Estimates for ideal, clean interfaces

Crystal; Functional; Remark; Work of separation [J/m²]
Fm-3m Ni(110) on P42/mnm MoO2(100); surrogate r2SCAN+rVV10; -; 1.64
film of orthorhombic SrNbO3(010) on cubic GaP(100); surrogate r2SCAN+rVV10; this method failed a lab check: work of separation; 2.16
film of cubic MgPd(110) on hexagonal CdSe(10-10); surrogate r2SCAN+rVV10; this method failed a lab check: work of separation; 1.18
film of W(110) (Im-3m) on hexagonal Tc(10-11); surrogate r2SCAN+rVV10; -; 5.96
I41/amd Sn(101) on Cmcm NbB(010); surrogate r2SCAN+rVV10; -; 3.35
Pm-3m ZrIr3(110) on C2/m Hf2Te(001); surrogate r2SCAN+rVV10; -; 3.33
film of cubic Ta(111) on cubic Fe3Al(110); surrogate r2SCAN+rVV10; -; 4.17
film of monoclinic TaSe3(10-1) on cubic Co2FeAl(111); surrogate r2SCAN+rVV10; -; 1.87
I41/amd Mg2NF(001) on Fm-3m NaBr(100); surrogate r2SCAN+rVV10; -; 0.63
film of hexagonal Zr5Al3C(10-11) on tetragonal Pa(101); surrogate r2SCAN+rVV10; -; 3.5
film of hexagonal HfB2(0001) on tetragonal Ni2B(110); surrogate r2SCAN+rVV10; -; 5.31
film of tetragonal NbP(103) on rhombohedral SmSI(0001); surrogate r2SCAN+rVV10; this method failed a lab check: work of separation; 0.27
I41md TaP(101) on Pnma SrY2O4(100); surrogate r2SCAN+rVV10; this method failed a lab check: work of separation; 1.4
film of tetragonal Mo2N(101) on tetragonal FePt(101); surrogate r2SCAN+rVV10; -; 4.22
film of cubic LaZn(100) on cubic TmNiSb(110); surrogate r2SCAN+rVV10; this method failed a lab check: work of separation; 2.21
Pna21 BiInO3(100) on Pm-3m UO3(110); surrogate r2SCAN+rVV10; -; 1.88